1. K5AgP2 (P6_3/mmc), neutral Ag vacancy (VAg), Ag-rich: ML-r²SCAN formation energy 1.38 eV
2. Zn6Ge5 (C2/c), neutral Zn vacancy (VZn), Zn-rich: ML-r²SCAN formation energy 0.42 eV